According to ML-r2SCAN with HSE06 band edges, a Ti3Cu4 contact to ZnO(10-10) (remark: this method failed a lab check) has an n-type barrier height of -0.26 eV.
According to ML-r2SCAN with HSE06 band edges, a CoSn2 contact to Ge(110) (remark: this method failed a lab check) has an n-type barrier height of 0.64 eV.
At the ML-r2SCAN with HSE06 band edges level, an OsO2 contact to BP(001) (remark: this method failed a lab check) shows an n-type barrier height of 1.16 eV.
According to ML-r2SCAN with HSE06 band edges, a PtSn2 contact to GaN(000-1) (remark: this method failed a lab check) has an n-type barrier height of 1.56 eV.